Estimated by a model fitted to DFT

crystal & theory & remark & interfacial work of separation [J m⁻²] \\
\hline
dysprosium oxide (110) [Ia-3] covered by PdCu$_3$ (110) [Pm-3m] & surrogate r²SCAN+rVV10 & this method failed a lab check: work of separation & 1.71 \\
Ti$_6$O (0001) [P-31c] covered by titanium silicon carbide (0001) [P6$_3$/mmc] & surrogate r²SCAN+rVV10 & - & 5.64 \\
titanium trisulfide (001) [P2$_1$/m] covered by gold (111) [Fm-3m] & surrogate r²SCAN+rVV10 & this method failed a lab check: work of separation & 0.61 \\
P63/mmc Tc(10-11) on P42/mnm MoO2(001) & surrogate r²SCAN+rVV10 & - & 3.09 \\
titanium nitride (100) [Fm-3m] covered by Cu$_6$Sn$_5$ (110) [C2/c] & surrogate r²SCAN+rVV10 & - & 1.45 \\
tetrairon nitride (111) [Pm-3m] covered by tantalum ditelluride (20-1) [C2/m] & surrogate r²SCAN+rVV10 & - & 1.69 \\
P4mm BaTiO3(110) on P-4m2 Si3Ge(112) [diamond structure (110)] & surrogate r²SCAN+rVV10 & - & 1.97 \\
interface between tin (100) and cadmium fluoride (111) (fluorite structure) & surrogate r²SCAN+rVV10 & this method failed a lab check: a work of adhesion's change between two substrates & 0.52 \\
CaGeN$_2$ (001) [I-42d] covered by NaInS$_2$ (10-14) [R-3m] & surrogate r²SCAN+rVV10 & - & 1.13 \\
scandium phosphate (110) [I4$_1$/amd] covered by diiridium phosphide (100) [Fm-3m] & surrogate r²SCAN+rVV10 & this method failed a lab check: work of separation & 1.02 \\
HfIr$_3$ (110) [Pm-3m] covered by magnesium (0001) [P6$_3$/mmc] & surrogate r²SCAN+rVV10 & - & 3.82 \\
interface between cobalt (0001) and tungsten dioxide (111) (tugarinovite structure) & surrogate r²SCAN+rVV10 & this method has passed no lab check, and failed one on pairs that react & 2.17 \\
Zr(0001) on HfSi(111) (FeB structure) & surrogate r²SCAN+rVV10 & this method has passed no lab check, and failed one on pairs that react & 3.56 \\
InGaO$_3$ (0001) [P6$_3$/mmc] covered by tungsten mononitride (10-10) [P-6m2] & surrogate r²SCAN+rVV10 & this method failed a lab check: work of separation & 1.01 \\
Fd-3m ZnAl2O4(111) on Pnma LaFeO3(110) & surrogate r²SCAN+rVV10 & - & 2.79 \\
iridium oxide (100) [P4$_2$/mnm] covered by Ru$_5$Si$_3$ (110) [Pbam] & surrogate r²SCAN+rVV10 & - & 3.22 \\